Within ML-r2SCAN+U and HSE06, AsFeLiO4 in I2_12_12_1 is found to have a high-frequency dielectric constant of 3.11.
CCr2Ga in P6_3/mmc was studied in ML-r2SCAN, where its resistivity ρ at 300 K equals 45.8 micro-ohm cm.
B2O4Zn in I4cm was studied in ML-HSE06, where its predicted Eg equals 6.15 eV.
The (11-20) face of La3Mg6Pt2Y in R3m was studied in ML-RPBE, where its hydrogen adsorption energy calculated with the RPBE functional equals -0.71 eV.
Rh/Sc site exchange in FeRh3Sc in Pm-3m (charge: 0) was studied in ML-r2SCAN, where its formation energy of a close antisite pair equals 2.28 eV.
TiFeB2Mo2O11 in P-1 was studied in ML-HSE06, where its predicted Eg equals 1.25 eV.
Within ML-r2SCAN with HSE06 band edges, interstitial F in SnF4 in P21/c (remark: further charges may be stable) is found to have a charge-state transition level (+/0) referenced to the VBM of 1.75 eV.
Ga2Ge3HoO18V3 in P-1 was studied in ML-r2SCAN, where its r2SCAN high-frequency relative permittivity equals 3.98.
Within ML-r2SCAN, In3LaPPd in P6/mmm is found to have a predicted Eg of 0.00 eV.
Within ML-r2SCAN, Bi3Mo4O16 in Cc is found to have an enthalpy of formation of -1.86 eV per atom.
Ag9La11Ni4 in Cmmm was studied in ML-HSE06, where its predicted Eg equals 0.00 eV.
AuCd4 in I4/m was studied in ML-r2SCAN+rVV10, where its enthalpy of formation equals -0.09 eV per atom.
Within ML-r2SCAN, ScPt3 in Pm-3m is found to have a resistivity ρ at 300 K of 14.0 micro-ohm cm.
Within ML-r2SCAN, the (100) face of BaLi2SnTe4 in I-42m is found to have an ionization potential of 5.81 eV.
Within ML-r2SCAN+rVV10, the (101) surface of RaGa2Te4 in Pnma is found to have an ionization potential of 5.12 eV.
Pd in Co at 550 K was studied in ML-r2SCAN, where its Gibbs free energy of grain boundary segregation equals -0.31 eV.